Throughout this document, values are a machine-learned model's estimates of what the named functional would produce, not calculations or measurements. Some random noise has been added.

Modelling the sodium–tungsten complex (Na<sub>Ge</sub>–W<sub>i</sub>) in zinc-blende SiGe (an ordered alloy) with ML-estimated DFT-HSE06, one finds that the pair binding energy (isolated defects minus complex) for neutral pair from neutral constituents is 2.1 eV.
If ML-estimated DFT-HSE06 is used for a vacancy with one C on neighbouring lattice sites in diamond cubic Si (Fd-3m, No. 227) with Pt at an interstitial site attached, the resulting neutral-interstitial binding energy is 5.3 eV.
In ML-estimated DFT-HSE06, the trapping energy (energy released when the neutral cluster binds one more neutral interstitial) associated with the Li interstitial bound to the dopant-decorated vacancy BiV in Ge is 1.5 eV.
The binding energy for neutral pair from neutral constituents (positive means attraction) obtained with ML-estimated DFT-HSE06 for the (Te$_{Ge}$ + Ca$_{Ge}$) complex in α-germanium is 2.48 eV.
[ML-estimated DFT-HSE06] The association energy (neutral defects, > 0 is attractive) for the $\mathrm{Ba_{Ge}}$–$\mathrm{Zr_{i}}$ complex in diamond-cubic Ge is 2.4 eV.
With exchange and correlation described by ML-estimated DFT-HSE06, the trapping energy (energy released when the neutral cluster binds one more neutral interstitial) for diamond cubic silicon containing a single Ti interstitial attached to the SbV cluster is 2.5 eV.
In ML-estimated DFT-HSE06, the binding energy (positive if they attract) (between neutral defects) associated with the Al-Cl pair (Al_Si–Cl_Si) in elemental silicon is 2.2 eV.
We consider the dopant-decorated vacancy SbGaV in Ge (germanium) (remark: all defects neutral), for which the ML-estimated DFT-HSE06 total binding energy is 2.3 eV.
The stepwise interstitial binding energy obtained with ML-estimated DFT-HSE06 for the vacancy-dopant cluster Mg4V in germanium after capturing the Zr_i defect (remark: all defects neutral) is about 1.90 eV.
Note that the ML-estimated DFT-HSE06 pair binding energy (positive = bound) for neutral pair from neutral constituents for the carbon–rhenium complex (Cᵢ–Re_Si) in zinc-blende SiGe (alloy in an ordered configuration) is 2.2 eV.
We report the ML-estimated DFT-HSE06 pairing energy for neutral pair from neutral constituents (positive = bound) for the Ru_Ge–Y_Ge center in zinc blende Si0.5Ge0.5 (ordered arrangement of the alloy atoms) as 1.33 eV.
